Estimates, from a fitted model

Columns: ML-estimated θ_D [K]; ML-estimated thermal conductivity [W/(m K)]; ML-estimated point of fusion [K]
BaGaNi3 is 236, 12.0, 1205
N0.2O0.8 is 209, 2.31, 217
NbSnO2 is 335, 27.4, 1548
LuSiMo (space group P63mc) is 324, 8.0, 2085
LaCo4As12 is 405, 4.24, 1425
Ba0.6375Sr0.2125As12Ir4 is 301, 4.12, 1623
Gd2SC is 343, 4.75, 2393
Gd2PdO4 is 372, 4.45, 1991